All results below come from a machine-learned surrogate that estimates what the named method would give; none is a calculation or measurement. Some random noise has been added.

The entry for the Zr interstitial bound to the dopant-decorated vacancy S3V in diamond-cubic germanium (Fd-3m) (remark: all defects neutral) records the surrogate hybrid DFT (HSE06) interstitial trapping energy as about 3.0 eV.
According to surrogate hybrid DFT (HSE06), the association energy (neutral pair from neutral constituents, > 0 is attractive) for interstitial Li next to interstitial Zr in diamond-cubic Ge (Fd-3m) equals about 0.24 eV.
Result for an interstitial chlorine atom next to substitutional zinc in silicon-I, surrogate hybrid DFT (HSE06) level, pair binding energy (neutral defects, > 0 is attractive): about 1.2 eV.
When the vacancy adjacent to a vanadium interstitial in Si-I is treated with surrogate hybrid DFT (HSE06), the complex binding energy for neutral defects (positive = bound) is 3.0 eV.
For the binding energy of the complex (neutral pair from neutral constituents, positive means attraction) of a substitutional As dopant adjacent to Ta at an interstitial site in diamond-cubic germanium, surrogate hybrid DFT (HSE06) yields 0.2 eV.
